Values estimated by a neural network.

compound; functional; remark; formation energy [eV/atom]
amorphous PbBLaTaOx (Pb:B:La:Ta = 46:37:8:9); ML-r²SCAN+rVV10; a learned potential made the glass; -2.3
amorphous InAlZrLaOx (In:Al:Zr:La = 43:33:14:10); ML-r²SCAN+rVV10; a learned potential made the glass; -2.7